Machine-learning estimates, not calculations

Task: estimate the ML-HSE06 hybrid DFT result for Mn on the Al site next to S on the N site in AlN.
Answer: pairing energy (energy released on pairing) for Fermi energy at the conduction band edge 0.92 eV

Q: What does ML-HSE06 hybrid DFT give for Ag on the Si site next to F at an interstitial site in zinc-blende Si0.5Ge0.5 in F-43m, no. 216 (ordered alloy)?
A: The pairing energy (energy released on pairing) for Ag_Si^{-} + F_i^{-} ⇌ (Ag_Si–F_i)^{2-} is 0.24 eV.

Q: What does estimated HSE06 hybrid DFT give for Be on Si's site next to Cd on Si's site in Si2N2O in Cmc21?
A: The pairing energy (energy released on pairing) for Be_Si^{-} + Cd_Si^{-} ⇌ (Be_Si–Cd_Si)^{2-} is 0.32 eV.

Task: estimate the ML-HSE06 hybrid DFT result for Ag on the Zr site next to Fe on the Zr site in monoclinic ZrO2.
Answer: pairing energy (energy released on pairing) for Ag_Zr^{+} + Fe_Zr^{+} ⇌ (Ag_Zr–Fe_Zr)^{2+} 0.18 eV

Q: What does ML-HSE06 hybrid DFT give for Cd on Ga's site next to Cu on Ga's site in wurtzite GaN in P63mc?
A: The pairing energy (energy released on pairing) for neutral defects is 0.41 eV.

Q: What does ML-predicted HSE06 hybrid DFT give for F on the O site next to Co at an interstitial site in sapphire (Al2O3)?
A: The pairing energy (energy released on pairing) for F_O^{-} + Co_i^{-} ⇌ (F_O–Co_i)^{2-} is 1.52 eV.

Q: What does ML-estimated HSE06 hybrid DFT give for Cr at an interstitial site next to H at an interstitial site in cubic diamond (C)?
A: The pairing energy (energy released on pairing) for neutral defects is 3.53 eV.

Task: estimate the estimated HSE06 hybrid DFT result for interstitial Fe next to interstitial vanadium (V, which isn't a vacancy) in zinc-blende GaAs in F-43m.
Answer: pairing energy (energy released on pairing) for Fe_i^{0} + vanadium_i^{+} ⇌ (Fe_i–vanadium_i)^{+} 0.46 eV

Task: estimate the ML-estimated HSE06 hybrid DFT result for C on the O site next to Ni on the Zn site in ZnO.
Answer: pairing energy (energy released on pairing) for C_O^{+} + Ni_Zn^{0} ⇌ (C_O–Ni_Zn)^{+} 1.09 eV

Task: estimate the ML-HSE06 hybrid DFT result for Cd on the Hf site next to Zr on the Hf site in monoclinic HfO2 in P21/c, no. 14.
Answer: pairing energy (energy released on pairing) for neutral defects 0.07 eV

Q: What does estimated HSE06 hybrid DFT give for Al on Si's site next to Co on Si's site in diamond cubic Si in Fd-3m?
A: The pairing energy (energy released on pairing) for neutral defects is 1.08 eV.

Task: estimate the ML-estimated HSE06 hybrid DFT result for Be on the La site next to C on the La site in A-La2O3.
Answer: pairing energy (energy released on pairing) for Be_La^{+} + C_La^{+} ⇌ (Be_La–C_La)^{2+} 1.1 eV

Task: estimate the estimated HSE06 hybrid DFT result for Sn on Mo's site next to interstitial Ni in 2H-MoS2 in P63/mmc.
Answer: pairing energy (energy released on pairing) for neutral defects 1.33 eV

Q: What does ML-predicted HSE06 hybrid DFT give for Li on the Ga site next to Cl at an interstitial site in β-Ga2O3 in C2/m, no. 12?
A: The pairing energy (energy released on pairing) for Li_Ga^{2-} + Cl_i^{+} ⇌ (Li_Ga–Cl_i)^{-} is 1.97 eV.

Q: What does ML-predicted HSE06 hybrid DFT give for Mg on the Sn site next to Zn on the Sn site in α-SnO in P4/nmm, no. 129?
A: The pairing energy (energy released on pairing) for Mg_Sn^{0} + Zn_Sn^{-} ⇌ (Mg_Sn–Zn_Sn)^{-} is 0.23 eV.

Q: What does ML-HSE06 hybrid DFT give for B on the Ge site next to Mn at an interstitial site in rutile GeO2?
A: The pairing energy (energy released on pairing) for Fermi energy at the conduction band edge is 1.06 eV.

Q: What does estimated HSE06 hybrid DFT give for Ti on Si's site next to interstitial Mn in β-Si3N4 in P63/m?
A: The pairing energy (energy released on pairing) for Ti_Si^{-} + Mn_i^{0} ⇌ (Ti_Si–Mn_i)^{-} is 0.89 eV.

Task: estimate the ML-predicted HSE06 hybrid DFT result for Ga on the Si site next to Zn on the C site in 4H-SiC.
Answer: pairing energy (energy released on pairing) for Ga_Si^{-} + Zn_C^{2-} ⇌ (Ga_Si–Zn_C)^{3-} -1.46 eV

Q: What does ML-HSE06 hybrid DFT give for B on the Si site next to Cu at an interstitial site in alpha-quartz SiO2?
A: The pairing energy (energy released on pairing) for B_Si^{0} + Cu_i^{+} ⇌ (B_Si–Cu_i)^{+} is 2.52 eV.

Task: estimate the ML-predicted HSE06 hybrid DFT result for K on the Mg site next to N on the O site in MgO.
Answer: pairing energy (energy released on pairing) for Fermi energy at the valence band edge 2.37 eV

Task: estimate the ML-predicted HSE06 hybrid DFT result for K on the W site next to a vacancy on the W sublattice in 2H-WSe2 in P63/mmc, no. 194.
Answer: pairing energy (energy released on pairing) for K_W^{+} + V_W^{0} ⇌ (K_W–V_W)^{+} 3.14 eV

Q: What does surrogate HSE06 hybrid DFT give for Ga on the Ca site next to Ga on the Ca site in CaF2 in Fm-3m, no. 225?
A: The pairing energy (energy released on pairing) for Ga_Ca^{-} + Ga_Ca^{+} ⇌ (Ga_Ca–Ga_Ca)^{0} is 1.37 eV.

Task: estimate the ML-predicted HSE06 hybrid DFT result for Li on the Zr site next to P on the Si site in zircon (ZrSiO4).
Answer: pairing energy (energy released on pairing) for Li_Zr^{+} + P_Si^{+} ⇌ (Li_Zr–P_Si)^{2+} 0.01 eV

Task: estimate the surrogate HSE06 hybrid DFT result for Be on the Ce site next to a vacancy on the Ce sublattice in ceria (CeO2).
Answer: pairing energy (energy released on pairing) for Be_Ce^{2-} + V_Ce^{-} ⇌ (Be_Ce–V_Ce)^{3-} 0.99 eV

Q: What does ML-predicted HSE06 hybrid DFT give for B on the In site next to N on the O site in bixbyite In2O3 in Ia-3, no. 206?
A: The pairing energy (energy released on pairing) for neutral defects is 0.59 eV.

Q: What does surrogate HSE06 hybrid DFT give for Ba on the Hf site next to C at an interstitial site in ordered Hf0.5Zr0.5O2 in Pc, no. 7 (ordered alloy)?
A: The pairing energy (energy released on pairing) for Ba_Hf^{-} + C_i^{4+} ⇌ (Ba_Hf–C_i)^{3+} is 1.16 eV.

Task: estimate the ML-predicted HSE06 hybrid DFT result for Zr on Ge's site next to interstitial Fe in diamond-cubic Ge in Fd-3m.
Answer: pairing energy (energy released on pairing) for Zr_Ge^{0} + Fe_i^{0} ⇌ (Zr_Ge–Fe_i)^{0} 0.28 eV

Task: estimate the ML-HSE06 hybrid DFT result for Be on the Ga site next to C on the Ga site in GaP.
Answer: pairing energy (energy released on pairing) for Be_Ga^{-} + C_Ga^{0} ⇌ (Be_Ga–C_Ga)^{-} 0.08 eV